Machine-learning estimates, not calculations

We ran ML-predicted r2SCAN+rVV10 on a hexagonal Hf(0001)/tetragonal InGaSb2(100) [zincblende (110)] junction (remark: this method failed a lab check: work of separation) and found that its interfacial work of separation is 2.25 J/m².
When a hexagonal Cr2AlC(10-10)/orthorhombic ScSi(010) junction is calculated with ML-predicted r2SCAN+rVV10, the interfacial work of separation is 1.79 J/m².
We ran ML-predicted r2SCAN+rVV10 on a tetragonal Cu2ZnGeSe4(101)/orthorhombic Zn2SnO4(010) [spinel (110)] junction and found that its interfacial work of separation is 1.04 J/m².
We ran ML-predicted r2SCAN+rVV10 on C2/m Ni3Sn4(20-1) on Pm-3m HfIr3(100) and found that its interfacial work of separation is 3.73 J/m².
When I41md TaAs(101) on Pm-3n V3Ge(111) is calculated with ML-predicted r2SCAN+rVV10, the interfacial work of separation is 3.89 J/m².
We ran ML-predicted r2SCAN+rVV10 on Pm-3m TmTl(111) on Pnma Ca2Sn(100) (remark: this method failed a lab check: work of separation) and found that its interfacial work of separation is 1.47 J/m².
When a tetragonal FePd(101)/cubic Cu(110) junction is calculated with ML-predicted r2SCAN+rVV10, the interfacial work of separation is 3.14 J/m².
We ran ML-predicted r2SCAN+rVV10 on Ta(110) on V2C(111) (ζ-Fe2N structure) (remark: this method has passed no lab check, and failed one on pairs that react) and found that its interfacial work of separation is 4.5 J/m².
When a tetragonal ZnF2(110)/cubic Ar(111) junction is calculated with ML-predicted r2SCAN+rVV10, the interfacial work of separation is 0.15 J/m².
When a tetragonal TaO2(100)/cubic Rh2P(111) junction is calculated with ML-predicted r2SCAN+rVV10, the interfacial work of separation is 1.27 J/m².
We ran ML-predicted r2SCAN+rVV10 on a tetragonal GeO2(100)/trigonal SrMg2As2(10-11) junction and found that its interfacial work of separation is 0.71 J/m².
We ran ML-predicted r2SCAN+rVV10 on an orthorhombic CaTi2O4(001)/tetragonal NbP(001) junction and found that its interfacial work of separation is 2.49 J/m².